Estimates, from a fitted model

Columns: ML-estimated formation enthalpy per atom [eV/atom]; ML-estimated volume per atom [Å^3]
Sn2NaI5 is -0.71 37.6
Ag3AsO3 is -0.73 14.91
LaO2 is -3.27 14.99
Rb3H6CCl3O5 is -1.47 16.33
Zr0.95Al0.05Se0.9 is -1.45 20.5
Fe3Sb5 is -0.08 19.84
ZrLi4SF10 is -3.18 11.48
Ga2Li3H9 is -0.17 10.87
NaH2F3 is -2.17 11.06
Cu3Bi is 0.06 15.75
Rh3Pt21Ni3Ce is -0.15 15.04
CdEu6GeB4O15 is -2.95 13.04
ZnTa4SeO14 is -2.46 13.16
BiRbHClO5 is -0.89 15.98
dimanganese nitride is -0.38 10.34
CrAgF6 is -2.04 13.50
CaNaF3 is -3.72 13.81
V10Nb is -0.06 14.23
ZnTe0.5S0.5 is -0.79 23.6
Ru2Nd2Se7 is -1.15 21.7
VGe is -0.34 14.52
AuNa3Se2 is -0.95 25.9
V1.96Te0.04O5 is -2.27 12.72
tin(IV) chloride is -1.07 31.7